Compound  Symmetry  Method  Result
K2PuBr6  #162  ML-r²SCAN+rVV10  effective hole mass 5.1 m0
B2S·5H2O  #63  ML-r²SCAN+rVV10  effective hole mass 5.2 m0
K2Y2UAl2Se8  #148  ML-r2SCAN  effective hole mass 8.4 m0
YRhWO6  #33  an ML model of a calculation of effective masses (r²SCAN on HSE06's structure, without spin-orbit coupling)  average effective mass of holes 4.6 m0
Sr4SbNTe  #63  ML-r²SCAN+rVV10  effective hole mass 0.52 m0
Ca14Ti6Zn4Rh6O35  #196  ML-r2SCAN  effective hole mass 5.5 m0
TiRuBeSn  #216  ML-r²SCAN+rVV10  effective hole mass 0.72 m0
CuYTe2  #122  ML-HSE06 with spin-orbit coupling where it matters, averaged at 300 K, over all directions  average hole effective mass (HSE06) 0.71 m0
BaLaLiO3  #12  ML-r2SCAN  effective hole mass 2.84 m0
Ca2LaSeO6  P21/c  ML-r²SCAN+U  effective hole mass 5.1 m0
TiV2O6  Pmn21  ML-r²SCAN+U  effective hole mass 5.0 m0
K6Hf2Mg3Br20  #9  ML-r²SCAN+rVV10  effective hole mass 6.6 m0
Mg2SnO4  #74  ML-r2SCAN  effective hole mass 2.81 m0
Rb4ThMo4O16  #15  ML-r2SCAN  effective hole mass 18.6 m0
AgC3O2N4H3  #2  ML-r2SCAN  effective hole mass 6.5 m0
ThAgPO  P4/nmm  ML-r2SCAN  effective hole mass 0.287 m0
KMnI2Cl  #140  ML-r²SCAN+rVV10  effective hole mass 1.78 m0
KNdO2  #194  ML-r2SCAN  effective hole mass 3.3 m0
Li2Mo3Se4  #1  ML-r²SCAN+rVV10  effective hole mass 2.17 m0
PbGeSiO6  #102  an ML model of a calculation of effective masses (r²SCAN on HSE06's structure, without spin-orbit coupling)  average effective mass of holes 1.55 m0
NaLi2MnO4  Pmn21  ML-r²SCAN+U  effective hole mass 6.5 m0
GaSnSbO6  #102  ML-r2SCAN  effective hole mass 1.57 m0
GaPO4  #82  ML-r2SCAN  effective hole mass 8.0 m0
Sr2TiGeO6  P-1  ML-r2SCAN  effective hole mass 1.97 m0
C12H8N2O9P2VZn2  #2  ML-r²SCAN+rVV10  effective hole mass 22.1 m0
KTbZnF12  #2  ML-r²SCAN+rVV10  effective hole mass 7.1 m0
C14H11FO2  #2  ML-r²SCAN+rVV10  effective hole mass 9.1 m0
Mg14NiMnO16  #47  ML-r²SCAN+U  effective hole mass 5.9 m0
SrAl2Bi2O7  #155  ML-r2SCAN  effective hole mass 5.0 m0
Li3Mn2Si2Se2O14  #15  ML-r²SCAN+U  effective hole mass 14.3 m0
Bi7V3O18  Cm  ML-r2SCAN  effective hole mass 4.9 m0
BaMg8P6  #148  ML-r²SCAN+rVV10  effective hole mass 0.66 m0